Surrogate-model predictions

The Sc-on-Hf substitution next to Ta substituting for Hf in HfO2 (Pca21) was studied in ML-estimated HSE06, where its reaction energy gain for Sc_Hf(-1) + Ta_Hf(+1) → Sc_Hf–Ta_Hf(0) equals 0.26 eV.

Within estimated HSE06, the Y-on-Ga substitution as a nearest neighbour of one Fe atom in an interstitial position in β-Ga2O3 is found to have an energy released by the reaction Y_Ga(0) + Fe_i(0) → Y_Ga–Fe_i(0) of 0.18 eV.

Within ML-estimated HSE06, the 1NN complex of the Al-on-La substitution with Sn occupying one La site in rhombohedral LaAlO3 (R-3c) is found to have a binding energy of the neutral pair of 0.21 eV.

A nearest-neighbor pair of interstitial Mn and a Cr_i interstitial in silicon was studied in surrogate HSE06, where its binding energy (positive if they attract) (Fermi level at the conduction band's bottom) equals 0.93 eV.

Within estimated HSE06, substitutional B on the Si site in the first coordination shell of the Sc-on-C substitution in 3C-SiC is found to have a binding energy for B_Si(-1) + Sc_C(0) → B_Si–Sc_C(-1) of 1.81 eV.

Within ML-estimated HSE06, the Ge_Si-Sc_Si pair in α-quartz SiO2 is found to have a binding energy (Fermi level at the valence band's top) of 0.17 eV.

The 1NN complex of substitutional Lu on the Al site with the Y_Al substitutional defect in alpha-Al2O3 was studied in ML-HSE06, where its binding energy (positive if they attract) (Lu_Al(0) + Y_Al(0) + e⁻ → Lu_Al–Y_Al(-1)) equals 0.32 eV.

Li on the Ga site paired with a W_Ga substitution in α-GaN was studied in ML-estimated HSE06, where its complex binding energy for total charge -1 equals 1.23 eV.

Be on C's site next to Bi on C's site in diamond was studied in ML-predicted HSE06, where its association energy for Be_C(-2) + Bi_C(+1) → Be_C–Bi_C(-1) equals 3.51 eV.

Within ML-predicted HSE06, an extra, interstitial Ni atom beside a vacancy on the O site in monoclinic ZrO2 is found to have a binding energy (positive if they attract) (Fermi level at the host's own trapped hole's level) of -1.04 eV.

A nearest-neighbor pair of an extra, interstitial lithium atom and silver on the molybdenum site in bulk 2H-MoS2 was studied in ML-predicted HSE06, where its energy gain upon Ag_Mo(-2) + Li_i(+1) → Ag_Mo–Li_i(-1) equals 1.03 eV.

Substitutional P on the Ga site with the Li_i defect as its nearest neighbour in In0.5Ga0.5As, with In and Ga in alternate (001) planes (the real alloy is mostly random) was studied in ML-estimated HSE06, where its neutral complex dissociation energy equals 0.33 eV.